Neural-network predictions for materials that may not exist (not calculations).

With ML-r²SCAN, we obtain for monoclinic ScHf2TiN4 [P2/m, #10] a plasma energy ħω_p of 6.12 eV.

Calculations on glassy ZrO2-Ta2O5-Al2O3-Y2O3 (13.5 mol% Ta2O5, 9.6 mol% Al2O3 and 5.1 mol% Y2O3, balance ZrO2) with ML-r2SCAN+rVV10 (remark: a learned potential made the glass) yield a volumetric mass density of 5.89 g cm⁻³.

With ML-HSE06, we obtain for orthorhombic C15H14F2N2O [P2_12_12, #18] a predicted energy band gap of 4.46 eV.

With ML-RPBE, we obtain for the (010) surface plane of orthorhombic Sc2MnFe [Pnma, #62] a CH3 adsorption energy (RPBE) of -0.03 eV.

With ML-r²SCAN, we obtain for the (111) surface plane of tetragonal Eu2TiCu2PtS5 [P4/mmm, #123] a surface energy σ of 0.56 J m⁻².

With ML-r2SCAN with HSE06's shift, we obtain for glassy B0.7Sn0.24Si0.06OxNy (N/(N+O) = 0.2) (remark: a learned potential made the glass; this method failed a lab check) a predicted Tauc bandgap E_g of 4.04 eV.

With ML-r2SCAN+rVV10, we obtain for monoclinic NaAlS2 [C2/c, #15] (at a temperature of 300 K) an isotopically pure lattice thermal conductivity of 1.69 W/m-K.

With ML-r2SCAN+rVV10, we obtain for Tl(0001) bonded to Sn-terminated Ti2SnC(0001) (211 MAX type) (remark: this method failed a lab check) a work of separation W_sep of 1.18 J m⁻².